Surrogate-model predictions

{"formula": "ZnGaInO4", "sg": "P2/m", "case": "Be–La complex (Be_Ga–La_Ga), an ordered alloy", "xc": "ML-estimated DFT-HSE06", "remark": "shallow levels aren't counted", "ε(+/0) − Ev [eV]": 0.68}
{"formula": "GaP", "case": "F–K complex (F_i–K_i)", "xc": "surrogate DFT-HSE06", "complex binding energy for neutral defects (isolated defects minus complex) [eV]": 2.65}
{"formula": "rhombohedral AlLaO3", "sg": "R-3c", "case": "Sr–Zn complex (Sr_La–Zn_La)", "xc": "estimated DFT-HSE06", "complex binding energy for neutral defects (isolated defects minus complex) [eV]": 0.57}
{"formula": "beta-Ga2O3", "sg": "C2/m", "case": "As–Cl complex (As_O–Cl_O)", "xc": "ML-estimated DFT-HSE06", "complex binding energy for As_O^3+ + Cl_O^+ -> (As_O-Cl_O)^4+ (isolated defects minus complex) [eV]": -0.62}
{"formula": "rutile GeO2", "case": "Nb diffusing interstitially, net charge 0", "xc": "estimated DFT-r2SCAN", "migration barrier [eV]": 1.33}
{"formula": "monoclinic HfO2", "sg": "P2_1/c", "case": "F–Fe complex (F_i–Fe_i)", "xc": "ML-estimated DFT-HSE06", "complex binding energy for Fermi energy at the conduction band edge (isolated defects minus complex) [eV]": 0.09}
{"formula": "quartz (SiO2)", "sg": "P3_221", "case": "Ca–Fe complex (Ca_Si–Fe_Si)", "xc": "ML-predicted DFT-HSE06", "remark": "shallow levels aren't counted", "ε(2+/+) − Ev [eV]": 0.37}
{"formula": "h-BN", "sg": "P63/mmc", "case": "C on B's site next to In on B's site", "xc": "ML-DFT-HSE06", "remark": "shallow levels aren't counted", "ε(-/2-) − Ev [eV]": 5.52}